Surrogate-model predictions

| formula | method | remark | work of separation [J/m²] |
|---|---|---|---|
| RuAs2(010)/rhombohedral LaAlO3(0001) interface | estimated r2SCAN+rVV10 | - | 1.11 |
| Cmcm Pd3Te2(010) on P6222 NbSi2(10-10) | estimated r2SCAN+rVV10 | - | 2.97 |
| Ag(110)/TaO2(100) interface | estimated r2SCAN+rVV10 | - | 0.64 |
| Ru5Si3(100)/ThN(111) interface | estimated r2SCAN+rVV10 | - | 4.46 |
| Pm-3m Na3OCl(110) on R-3m CsICl2(01-12) | estimated r2SCAN+rVV10 | - | 0.33 |
| Cs2TeCl6(100)/Rb2PtC2(10-10) interface | estimated r2SCAN+rVV10 | - | 0.3 |
| I4/mmm TiGa3(112) on Fm-3m HfB12(100) | estimated r2SCAN+rVV10 | - | 3.25 |
| I4/mmm HfH2(112) on P63/mmc K3P(0001) | estimated r2SCAN+rVV10 | this method failed a lab check: work of separation | 0.99 |
| Ir(111)/Ta2C(01−11) (anti-CdI2 type) | estimated r2SCAN+rVV10 | this method has passed no lab check, and failed one on pairs that react | 5.01 |
| CuAl(10-1)/CrB(111) interface | estimated r2SCAN+rVV10 | - | 3.02 |
| cubic C(111)/SiSe2(100) interface | estimated r2SCAN+rVV10 | - | 1.35 |
| BaAl2O4(0001)/MgTiO3(0001) interface | estimated r2SCAN+rVV10 | - | 3.2 |
| Fm-3m Rh(111) on Fm-3m CdO(100) | estimated r2SCAN+rVV10 | this method failed a lab check: work of separation | 1.75 |
| Sb(0001)/SrVO3(110) (cubic perovskite type) | estimated r2SCAN+rVV10 | this method has passed no lab check, and failed one on pairs that react | 0.37 |
| Nb5Ge3(110)/ScB12(110) interface | estimated r2SCAN+rVV10 | - | 4.71 |
| hexagonal BN(0001)/TlI(001) interface | estimated r2SCAN+rVV10 | - | 0.27 |
| Fm-3m ThSe(100) on P-6m2 WC(10-10) | estimated r2SCAN+rVV10 | - | 3.7 |
| cubic NbN(100)/RbIO3(11-20) interface | estimated r2SCAN+rVV10 | this method failed a lab check: work of separation | 1.23 |
| TaP(103)/Bi4Se3(0001) interface | estimated r2SCAN+rVV10 | - | 0.72 |
| LaPd3(100)/Hf3Al3C5(0001) interface | estimated r2SCAN+rVV10 | - | 3.99 |
| NaBr(100)/PbTe(100) interface | estimated r2SCAN+rVV10 | - | 0.24 |
| Ti(0001)/BaNbO3(100) interface | estimated r2SCAN+rVV10 | - | 3.34 |
| CoSn2(101)/Ta5B6(010) interface | estimated r2SCAN+rVV10 | - | 3.22 |
| WO3(001)/Cu3NbS4(100) interface | estimated r2SCAN+rVV10 | - | 0.5 |
| Tc(0001)/TeO3(01-12) interface | estimated r2SCAN+rVV10 | this method failed a lab check: work of separation | 4.86 |
| Mo(110)/Ti2O(0001) interface | estimated r2SCAN+rVV10 | - | 5.69 |
| Pm-3m Ti3AlC(100) on I4/mcm Ba3TiS5(001) | estimated r2SCAN+rVV10 | this method failed a lab check: work of separation | 1.39 |
| Ba3TiS5(001)/cubic GeTe(100) interface | estimated r2SCAN+rVV10 | - | 0.7 |
| Ta2B(001)/Ni3S2(10-11) interface | estimated r2SCAN+rVV10 | - | 3.72 |
| I4/m Ti5Te4(110) on P6/mmm LaCu2(0001) | estimated r2SCAN+rVV10 | - | 1.29 |
| HfB2(11-20)/TiGa3(001) interface | estimated r2SCAN+rVV10 | - | 3.91 |
| CuAu3(111)/Ho(0001) interface | estimated r2SCAN+rVV10 | - | 3.33 |